These calculated values have been blurred a little, so none is exact

{"compound": "silicon", "system": "Si monovacancy immediately neighbouring one Se atom in place of a host Si atom", "method": "approximate HSE06", "pair binding energy for a Fermi level at the valence band's top [eV]": 1.74}
{"compound": "HfO2", "space_group": "Pca21", "system": "C in place of one O atom next to F replacing an O atom", "method": "approximate HSE06", "neutral complex dissociation energy [eV]": 3.25}
{"compound": "3C-SiC", "space_group": "F-43m", "system": "nearest-neighbour configuration of Al on the Si sublattice and an extra H atom between lattice sites", "method": "approximate HSE06", "binding energy for E_F pinned at mid-gap [eV]": 1.42}
{"compound": "α-Al2O3", "system": "one Cu atom in an interstitial position with one N atom in place of a host O atom as its nearest neighbour", "method": "approximate HSE06", "remark": "N_O–Cu_i(+5) may not be converged; N_O(+4) may not be converged", "binding energy (positive if they attract) (Fermi level at the valence band's top) [eV]": -2.97}
{"compound": "Hf0.5Zr0.5O2 in hafnia's polar orthorhombic form, with Hf and Zr in alternate (001) planes", "system": "Al on the Zr sublattice immediately neighbouring Ga on the Hf sublattice", "method": "approximate HSE06", "remark": "some electrons of Al_Zr–Ga_Hf(-4) may be the host's own; the host may rearrange around Al_Zr–Ga_Hf(-4); some electrons of Ga_Hf(-3) may be the host's own; the host may rearrange around Ga_Hf(-3)", "energy released by the reaction Al_Zr(-1) + Ga_Hf(-3) → Al_Zr–Ga_Hf(-4) [eV]": -0.04}
{"compound": "wurtzite AlN", "system": "S on N's site next to a vacancy of N", "method": "approximate HSE06", "binding energy at E_F = mid-gap [eV]": -0.58}
{"compound": "GeO2", "system": "interstitially diffusing Ni in charge state +1, α-quartz, unpaired electrons: 1", "method": "approximate HSE06", "energy barrier for diffusion (excluding formation) (along [0 0 1]) [eV]": 0.06}
{"compound": "2H-WS2", "space_group": "P63/mmc", "system": "Mo_W substitution next to interstitial H", "method": "approximate HSE06", "E(+1/0) − E_VBM [eV]": 0.56}
{"compound": "rhombohedral LaAlO3", "system": "+1 state of the Br interstitial", "method": "approximate r2SCAN", "hopping barrier for long-range diffusion (in all three dimensions) [eV]": 1.32}
{"compound": "germanium", "system": "nearest-neighbor pair of N at a Ge site and a C_Ge substitution", "method": "approximate HSE06", "binding energy (positive if they attract) (between neutral defects) [eV]": 0.24}
{"compound": "β-Ga2O3", "system": "nearest-neighbour configuration of a single Al atom replacing Ga and a vacancy on the Ga sublattice", "method": "approximate HSE06", "remark": "Al_Ga–v_Ga(+1) can rearrange into a lower defect; Al_Ga–v_Ga can rearrange into a lower defect; v_Ga(+1) can rearrange into a lower defect; the host may rearrange around v_Ga(+1); v_Ga can rearrange into a lower defect", "complex binding energy, Al_Ga(0) + v_Ga(+1) → Al_Ga–v_Ga(+1) [eV]": -0.29}
{"compound": "crystalline InGaZnO4, with Ga and Zn ordered in rows", "system": "Zn-on-Ga substitution paired with N substituting for O at nearest-neighbour distance", "method": "approximate HSE06", "remark": "N_O–Zn_Ga(+3) may not be converged; N_O(+4) may not be converged", "binding energy (positive if they attract) (N_O(+4) + Zn_Ga(-1) → N_O–Zn_Ga(+3)) [eV]": 1.86}